1. interface of Ga₀.₄₃₇₅Al₀.₅₆₂₅As with Al₀.₉₃₇₅In₀.₀₆₂₅As on a (001) GaAs₀.₉₃₇₅P₀.₀₆₂₅ substrate: ML-HSE06 with spin–orbit coupling (remark: this method failed a lab check) band offset CBM(second layer) − CBM(first layer) -0.23 eV
2. Ge₅₈Si₁₉Se₂₃ glass: ML-r2SCAN+rVV10 (remark: a learned potential made the glass) ρ 4.57 g cm⁻³
3. solid solution of gold in tantalum at a temperature of 900 K: ML-DFT-r2SCAN grain-boundary segregation free energy ΔG_seg -0.52 eV
4. FrEuBi in P4/nmm: ML-r2SCAN+rVV10 effective mass of electrons 0.35 mₑ